Estimated by a model fitted to DFT

{"formula": "Cmcm Zr3AlN(010) on Pnma Cr3C(010)", "xc": "estimated r2SCAN+rVV10", "separation work [J m-2]": 5}
{"formula": "Nb₃Au(110)/cubic CuI(110) interface", "xc": "estimated r2SCAN+rVV10", "remark": "this method failed a lab check: work of separation", "separation work [J m-2]": 2.1}